Every entry in this file is a machine-learned estimate of what the listed functional would return, not a calculated or measured result. Some random noise has been added.

According to ML-estimated r2SCAN, the segregation energy per atom (most stable interface position minus a position inside the semiconductor) for a single Ta interstitial at the plane of contact between Au3Zn (relaxed from COD 1510522) and Si(111) (remark: an idealized interface) equals -1.25 eV.
In this work, the work of separation after relaxation for the Hf(0001)/HfO2(111) (baddeleyite structure) boundary decorated with C at 1 monolayer coverage (remark: this method failed a lab check: a work of adhesion's change between two substrates) at the ML-estimated r2SCAN+rVV10 level is 0.34 J/m2.
Within ML-estimated r2SCAN+rVV10, the work of separation for a layer of Ru(0001) on a substrate of X1 oxyorthosilicate-type La2SiO5(-101) with 0.18 ML of B sandwiched between them (remark: this method failed a lab check: a work of adhesion's change between two substrates) comes to 1.25 J/m².
When Pd(001) bonded to HfO2(210) (polar orthorhombic hafnia structure) with C at 0.94 monolayer coverage in between (remark: not checked against measurements) is treated with ML-estimated r2SCAN, the relaxed work of separation (impurity left on the energetically preferred surface) is 0.9 J/m2.
At the ML-estimated HSE06 level, the neutral-pair binding energy (positive when the pair is more stable than its separate neutral parts) for SiGe (F-43m) containing Fe substituting for Si and Ru at an interstitial site as nearest neighbours is 1.9 eV.
In the ML-estimated r2SCAN description of Se on the Si sublattice at the interface of amorphous Tm0.7Al0.3O0.91N0.39 on SiGe3(001) (remark: an idealized interface; a learned potential made the glass), the segregation energy per atom (most stable interface position minus a position inside the semiconductor) is -3.0 eV.
Evaluating the interstitial trapping energy for a vacancy whose nearest neighbours include one Te in Ge (Fd-3m) with H at an interstitial site attached (remark: all defects neutral) with ML-estimated HSE06 gives 2.35 eV.
Next is the Ru(0001)-on-B-ended aluminium diboride-type VB2(0001) interface carrying a sheet density of 9.3e14 Cl atoms per cm² (remark: not checked against measurements), where ML-estimated r2SCAN puts the work of separation at 0.24 J/m2.
Note on a defect pair in germanium with Ag at a site normally held by Ge next to substitutional Ag (remark: all defects neutral): pair binding energy with ML-estimated HSE06 is 0.5 eV.
